Machine-learning estimates, not calculations

In2O3, Ni_In bound to a nearest-neighbour In vacancy with charge +4, bixbyite
functional: surrogate r2SCAN
diffusion barrier: 2.6 eV

HfZrO4, interstitial Fe atom, q = +4, ordered ferroelectric
functional: ML-r2SCAN
activation energy for migration: 2.37 eV

monoclinic ZrO2 (P21/c), nearest-neighbor pair of Y replacing a Zr atom and W at a Zr site
functional: surrogate HSE06
binding energy (Fermi level at the conduction band's bottom): -0.12 eV

β-Si3N4, C_N + V_N complex, q = +2
functional: surrogate r2SCAN
long-range migration barrier: 3.96 eV

2H-WSe2, Ge on W's site next to Li on W's site
functional: ML-HSE06
binding energy when E_F lies at the conduction band's bottom: -1.35 eV

wurtzite GaN, extra N atom between lattice sites directly beside one C atom in an interstitial position
functional: ML-predicted HSE06
remark: shallow levels aren't counted
+1/0 transition level relative to the CBM (downward): 0.63 eV

polar orthorhombic HfO2, nearest-neighbor pair of a lutetium atom occupying a hafnium site and carbon on the hafnium site
functional: estimated HSE06
binding energy (positive if they attract) (Fermi level at the conduction band's bottom): -0.3 eV

rhombohedral LaAlO3, C-on-La substitution immediately neighbouring the Re-on-La substitution
functional: estimated HSE06
binding energy (positive if they attract) (Fermi level at the conduction band's bottom): 0.73 eV

wurtzite BeO, complex of S in place of one O atom and an extra, interstitial O atom
functional: estimated HSE06
binding energy for E_F pinned at the conduction band's bottom: 0.18 eV

bixbyite Y2O3, P interstitial in the +3 charge state
functional: estimated r2SCAN
energy barrier for diffusion (excluding formation): 1.84 eV

α-Al2O3, one Al atom in an interstitial position as a nearest neighbour of the Fe_Al substitutional defect
functional: ML-HSE06
equilibrium binding energy at the conduction band's bottom: 2.26 eV

low quartz (SiO2), nearest-neighbor pair of niobium in place of one silicon atom and hafnium at a silicon site
functional: surrogate HSE06
binding energy of the -1 complex: 0.64 eV

GeO2 (P3121), diffusing Cr interstitials carrying total charge 0, α-quartz
functional: ML-predicted r2SCAN
migration barrier: 1 eV

β-Ga2O3, Zr on Ga's site next to interstitial C
functional: ML-estimated HSE06
binding energy associated with Zr_Ga(+1) + C_i(+1) → Zr_Ga–C_i(+2): -0.46 eV

wurtzite AlN, As on N's site next to P on Al's site
functional: ML-predicted HSE06
binding energy (positive if they attract) (between neutral defects): 1.3 eV

MgO (Fm-3m), Fe_Mg-Ge_Mg pair
functional: ML-estimated HSE06
remark: shallow levels aren't counted
distance of the -1/-2 level below the conduction band: 0.65 eV